According to ML-r2SCAN meta-GGA, AgO2Pt2Te in P-3m1, no. 164 has a minimum unscreened plasma energy over polarizations of 1.4 eV. At the ML-r2SCAN meta-GGA level, Li2In2PdS6 in Cc shows a phonon free energy Fph(50 K) of 40 meV/atom. At the ML-r2SCAN meta-GGA level, Cu2MgVTe3S in Cm (at 300 K) shows a wave-like tunneling share of κL in percent of 1. According to ML-r2SCAN meta-GGA, ThSiO4 (thorium(IV) silicate) in Cmmm, no. 65 has a Debye temperature from the mean lattice vibrational frequency of 785 K.